These calculated values have been blurred a little, so none is exact

According to approximate HSE06, a defect pair of strontium at the hafnium position and barium at the hafnium position in monoclinic HfO2 has an E_bind (Ba_Hf⁻² + Sr_Hf⁻² ⇌ (Ba_Hf-Sr_Hf)⁻⁴, energy released on pairing) of -0.77 eV.